Within ML-r2SCAN, Co2TaSc (110) (space group P4/mmm, No. 123) is found to have a surface energy γ of 2.1 J/m2.
The (221) surface of NaYV2Pd6O9 (space group Pm-3) was studied in ML-r2SCAN, where its surface energy γ equals 1.1 J/m2.